| compound | space group | functional | CBM effective mass [m_e] |
|---|---|---|---|
| LiCuGaO3 | Cmc21 | ML-r2SCAN meta-GGA | 5.8 |
| Sn2Si5O12 | I-42m | ML-r2SCAN meta-GGA | 1.85 |
| NaGa3Se5 | R32 | ML-r²SCAN+rVV10 | 0.274 |
| Bi3SbSe6 | Cm | ML-r²SCAN+rVV10 | 0.218 |
| Ni3(BO3)2 kotoite | - | ML-r²SCAN+U | 13.4 |
| potassium bromide KBr | Fm-3m | ML-r2SCAN meta-GGA | 0.37 |
| BeGeP2 | I-42d | ML-HSE06 with spin-orbit coupling where it matters, over all directions | 0.37 |
| Li3Nb2SbO9 | I41/amd | ML-r2SCAN meta-GGA | 0.68 |
| Na5Pd2Se4Br | I4mm | ML-r2SCAN meta-GGA | 0.50 |
| C2H7N7O3 | P-1 | ML-r²SCAN+rVV10 | 11.4 |
| barium calcium zinc arsenide BaCaZnAs2 | Cmc21 | ML-r²SCAN+rVV10 | 0.33 |
| magnesium scandium hafnium oxide MgSc2HfO6 | P1 | ML-r²SCAN+U | 4.0 |
| rubidium bismuth sodium bromide Rb2BiNaBr6 | P21/c | ML-r²SCAN+rVV10 | 1.05 |
| CaZn11Ti24O60 | Imm2 | ML-r2SCAN meta-GGA | 4.2 |
| cesium rubidium gold bromide CsRbAuBr | R3m | ML-r²SCAN+rVV10 | 0.55 |
| Ca3OBr6 | P-3 | ML-r²SCAN+rVV10 | 5.2 |
| manganese platinum oxide MnPt3O6 | Cmmm | ML-r2SCAN meta-GGA | 2.39 |
| PmHSe2O4 | P31m | ML-r2SCAN meta-GGA | 0.98 |
| strontium magnesium niobium oxide Sr10Mg5Nb4O23 | P1 | ML-r2SCAN meta-GGA | 2.71 |
| K2SbF5 | Cmcm | ML-r2SCAN meta-GGA | 1.32 |
| rubidium yttrium scandium sulfide Rb3Y2ScS6 | C2/m | ML-r²SCAN+rVV10 | 0.63 |
| Na2LiTaS4 | P-42m | ML-r²SCAN+rVV10 | 1.94 |
| SrMo2O7(O3) | P21/m | ML-r²SCAN+rVV10 | 8.5 |
| sodium bismuth sulfide NaBi3S5 | C2/m | ML-r²SCAN+rVV10 | 0.32 |
| copper chloride CuCl2 | Pbca | ML-r2SCAN meta-GGA | 8.8 |
| Cs2RbSn2Br7 | I4/mmm | ML-r²SCAN+rVV10 | 0.252 |
| magnesium gold indium sulfide Mg2AuInS4 | I-42m | ML-r2SCAN meta-GGA | 0.210 |
| AcVAg4S5O | I4mm | ML-r²SCAN+rVV10 | 2.40 |
| lead cadmium uranium sulfide Pb2CdUS6 | R3 | ML-r²SCAN+rVV10 | 15.4 |
| rubidium cesium cadmium chloride RbCsCdCl4 | I4mm | ML-r²SCAN+rVV10 | 0.50 |
| C16H30Ag2N2O2 | P-1 | ML-r²SCAN+rVV10 | 3.3 |
| lutetium scandium lead oxide LuScPb2O7 | C2 | ML-r2SCAN meta-GGA | 0.38 |